| crystal | symmetry | system | functional | remark | result |
|---|---|---|---|---|---|
| PbPd2Se3 | P-3m1 | - | ML-HSE06 hybrid DFT | - | estimated band gap 0.00 eV |
| Y2FePdSb2 | I-42d | - | ML-r2SCAN meta-GGA | without LO-TO splitting | highest zone-center phonon frequency 209 cm-1 |
| CuRu5Zr6(101) surface | Immm | - | ML-r2SCAN meta-GGA | - | surface energy 2.17 J/m2 |
| Sc on amorphous SiO2 | - | - | ML-r2SCAN meta-GGA | a learned potential made the glass; this method failed a lab check | effective work function 3.33 eV |
| LaBS3 | Pna2_1 | - | ML-r2SCAN meta-GGA | - | static dielectric constant 14.4 |
| Hg3Ti2N | P-4c2 | - | ML-r2SCAN+rVV10 | - | formation energy -0.66 eV/atom |
| Ca2AsI (10-14)/trigonal SiO2 (10-10) heterojunction | - | - | ML-r2SCAN+rVV10 with HSE06 band edges | - | valence offset (film less substrate) 4.19 eV |
| FeSc8V7O32 | P1 | interstitial H | ML-HSE06 hybrid DFT | further charges may be stable | transition level above valence band (+1/0) 1.94 eV |
| NiTlS | P2_1/c | - | ML-DFT-LDA | - | formation energy -0.35 eV/atom |
| TiS3 (001)/Ga2AsP (100) [zincblende (110)] heterojunction | - | - | ML-r2SCAN+rVV10 with HSE06 band edges | - | valence offset (film less substrate) -0.60 eV |
| PbTiO3/LaGa0.5Sc0.5O3 heterojunction (substrate: CaHfO3(001)) | - | - | an ML model of a dielectric-dependent hybrid with spin–orbit coupling | this method failed a lab check | electron barrier from the first layer into the second 3.11 eV |
| Fr3RbTlAl3S8 | C2 | - | ML-GW (G0W0@r2SCAN) | - | estimated band gap 3.76 eV |
| film of NiAl (110) on Pd2Si (0001) (Fe2P structure) | - | - | ML-r2SCAN+rVV10 | this method failed a lab check | work of separation 2.87 J/m² |
| Bi12TiO20 | I23 | - | ML-r2SCAN meta-GGA | - | static dielectric constant 47.7 |
| BiTmTe3 | R3m | neutral Te vacancy (V_{Te}), Te-rich conditions | ML-r2SCAN+D4 | - | formation energy 2.11 eV |
| Sr2UO10As2 | I-42m | - | ML-r2SCAN meta-GGA | - | hole mass 8.1 m_e |